Surrogate-model predictions

P63mc CdSe(11-20) on I222 Ag2BaSnSe4(001) by ML-predicted r2SCAN+rVV10 => ideal work of separation (W_sep) 0.62 J/m^2
P63/mcm Zr5Al3C(10-10) on P-6m2 WC(10-11) by ML-predicted r2SCAN+rVV10 => ideal work of separation (W_sep) 3.83 J/m^2
Pt (111)–TaN-terminated tungsten carbide-structured TaN (10−11) interface by ML-predicted r2SCAN+rVV10 (remark: this method has passed no lab check, and failed one on pairs that react) => separation work 3.7 J/m^2
hexagonal V2AlC (10-10) on top of cubic MgAu (110) by ML-predicted r2SCAN+rVV10 => ideal work of separation (W_sep) 1.7 J/m^2
orthorhombic BiTi8O7 (010) on top of trigonal TiS2 (0001) by ML-predicted r2SCAN+rVV10 (remark: this method failed a lab check: work of separation) => ideal work of separation (W_sep) 1.23 J/m^2
monoclinic TaAs2 (20-1) on top of cubic PbS (100) by ML-predicted r2SCAN+rVV10 (remark: this method failed a lab check: work of separation) => ideal work of separation (W_sep) 0.75 J/m^2
cubic K2PtCl6 (110) on top of cubic BaSnO3 (110) by ML-predicted r2SCAN+rVV10 => ideal work of separation (W_sep) 0.36 J/m^2
rock-salt InTe (100) on top of tetragonal Nb3B2 (110) by ML-predicted r2SCAN+rVV10 => ideal work of separation (W_sep) 2.55 J/m^2
Pm-3m TmTl(110) on Pm-3m NdHg(100) by ML-predicted r2SCAN+rVV10 => ideal work of separation (W_sep) 1.93 J/m^2
Pnma Cr3C(010) on P42/mnm MgH2(101) by ML-predicted r2SCAN+rVV10 (remark: this method failed a lab check: work of separation) => ideal work of separation (W_sep) 2.85 J/m^2
tetragonal Nb5Te4 (100) on top of cubic NiMnSb (110) by ML-predicted r2SCAN+rVV10 => ideal work of separation (W_sep) 1.02 J/m^2
bcc Ta (110) on top of orthorhombic BaSiO3 (001) by ML-predicted r2SCAN+rVV10 (remark: this method failed a lab check: work of separation) => ideal work of separation (W_sep) 1.22 J/m^2
fcc Pd (110) on top of trigonal La2O3 (0001) by ML-predicted r2SCAN+rVV10 (remark: this method failed a lab check: work of separation) => ideal work of separation (W_sep) 1.35 J/m^2
SnSe (010) [Cmcm] on top of rock-salt MgO (100) by ML-predicted r2SCAN+rVV10 => ideal work of separation (W_sep) 0.51 J/m^2
cubic HoTe (100) on top of cubic Rb2PtCl6 (100) by ML-predicted r2SCAN+rVV10 (remark: this method failed a lab check: work of separation) => ideal work of separation (W_sep) 0.46 J/m^2
cubic YPd3 (111) on top of cubic SrTl (100) by ML-predicted r2SCAN+rVV10 => ideal work of separation (W_sep) 2.06 J/m^2
rhombohedral Bi4Se3 (0001) on top of orthorhombic Cr3C2 (100) by ML-predicted r2SCAN+rVV10 => ideal work of separation (W_sep) 2.19 J/m^2
rhombohedral Ga2O3 (10-11) on top of rhombohedral BaTiF6 (01-12) by ML-predicted r2SCAN+rVV10 => ideal work of separation (W_sep) 0.72 J/m^2
tetragonal HfO2 (001) on top of hexagonal AlN (10-10) by ML-predicted r2SCAN+rVV10 => ideal work of separation (W_sep) 2.32 J/m^2
tetragonal LaCuOSe (100) on top of orthorhombic Sr2Ta2O7 (010) by ML-predicted r2SCAN+rVV10 => ideal work of separation (W_sep) 0.88 J/m^2
cubic GaSb (110) on top of trigonal ZrS2 (0001) by ML-predicted r2SCAN+rVV10 => ideal work of separation (W_sep) 0.21 J/m^2
tetragonal Sn (101) on top of cubic GaAs (110) by ML-predicted r2SCAN+rVV10 (remark: this method failed a lab check: work of separation) => ideal work of separation (W_sep) 0.83 J/m^2
cubic Fe4N (100) on top of tetragonal CaO2 (001) by ML-predicted r2SCAN+rVV10 (remark: this method failed a lab check: work of separation) => ideal work of separation (W_sep) 6.56 J/m^2
tetragonal CuAlS2 (101) on top of orthorhombic GeSe (001) by ML-predicted r2SCAN+rVV10 => ideal work of separation (W_sep) 0.39 J/m^2
rhombohedral Pt3Te4 (0001) on top of rhombohedral Th3N4 (0001) by ML-predicted r2SCAN+rVV10 (remark: this method failed a lab check: work of separation) => ideal work of separation (W_sep) 0.78 J/m^2
hexagonal TaB2 (0001) on top of orthorhombic HfSi (110) by ML-predicted r2SCAN+rVV10 => ideal work of separation (W_sep) 4.01 J/m^2
Al (111)–CaMoO4 (112) interface by ML-predicted r2SCAN+rVV10 (remark: this method failed a lab check: a work of adhesion's change between two substrates) => separation work 0.64 J/m^2
D0a TaNi3 (100) on top of α2-Ti3Al (0001) by ML-predicted r2SCAN+rVV10 => ideal work of separation (W_sep) 4.63 J/m^2
trigonal Ni2In3 (10-10) on top of tetragonal TiAl (101) by ML-predicted r2SCAN+rVV10 => ideal work of separation (W_sep) 2.83 J/m^2
R-3m NaErS2(10-14) on F-43m InP(110) by ML-predicted r2SCAN+rVV10 => ideal work of separation (W_sep) 0.56 J/m^2
hexagonal PtSn (10-11) on top of tetragonal BaNb4O6 (001) by ML-predicted r2SCAN+rVV10 => ideal work of separation (W_sep) 1.38 J/m^2
I4/m XeIF7(001) on I-42m Ag2ZnSnS4(001) by ML-predicted r2SCAN+rVV10 => ideal work of separation (W_sep) 0.18 J/m^2